Machine-learning estimates, not calculations

1. SiC in P63mc, N_Si-V_Si pair in the 0 charge state, 4H: ML-r2SCAN activation energy for migration 6.61 eV
2. ZnSe in F-43m, 0 state of diffusing Pt interstitials, zinc-blende: ML-predicted r2SCAN migration barrier 0.68 eV
3. ZrO2 in P42/nmc, -5 state of the Sc_Zr-V_Zr pair, tetragonal: estimated r2SCAN migration barrier 2.97 eV
4. Sc2O3 in Ia-3, Ge on interstitial sites with charge +4, bixbyite: ML-r2SCAN hopping barrier for long-range diffusion 2.06 eV
5. Al2O3 in R-3c, Sc migration by the interstitial mechanism, corundum, charge +1: estimated r2SCAN activation energy for migration 2.63 eV
6. zinc-blende ZnS, vanadium interstitial migration, doubly positive: estimated HSE06 migration barrier 1.23 eV
7. HfO2 in P21/c, interstitial W diffusion, monoclinic, charge 0: ML-predicted r2SCAN migration barrier 2.84 eV